Surrogate-model predictions

formula	method	remark	ideal work of separation (W_sep) [J/m²]
NdB₆(111) grown on hexagonal BN(0001)	ML-r2SCAN+rVV10	this method failed a lab check: work of separation	0.33
I4/mmm WSi2(001) on Fm-3m PbTe(100)	ML-r2SCAN+rVV10	this method failed a lab check: work of separation	1.24